Surrogate-model predictions

estimated HSE06 gives an interstitial Cu atom next to the N interstitial in monoclinic HfO2 a neutral-state association energy of 3.28 eV.